SnSb4O7 in P2/c by ML-DFT (r2SCAN) => shear modulus 14.6 GPa
Ta7B3RuN4 in P-62m by ML-DFT (r2SCAN) => shear modulus 182 GPa
ordered SrIn0.75Ga0.25 in Pmm2, orthorhombic by ML-DFT (r2SCAN) => shear modulus 18.2 GPa
Zn2Nb4C in Fd-3m, cubic by ML-r2SCAN+rVV10 => shear modulus 93 GPa
Ga2Pd2Sr in Fddd, orthorhombic by ML-DFT (r2SCAN) => shear modulus 19.3 GPa
KGd2CuS4 in Cmcm by ML-DFT (r2SCAN) => shear modulus 32.5 GPa
Sn4Dy2O7 in P2_1, monoclinic by ML-DFT (r2SCAN) => shear modulus 24.6 GPa
Nb2Mn2LiNaO6 in P3m1, trigonal by ML-r2SCAN+U => shear modulus 73 GPa
Ti2Fe3La in Cmmm, orthorhombic by ML-DFT (r2SCAN) => shear modulus 37.3 GPa
NiSe2O6 in P2_1/c, monoclinic by ML-r2SCAN+U => shear modulus 34.3 GPa
Ga6Cd4O13 in I-43m, cubic by ML-DFT (PBEsol) => shear modulus 25.2 GPa
Ga3IrY10 in P6_3/mmc, hexagonal by ML-DFT (r2SCAN) => shear modulus 28.3 GPa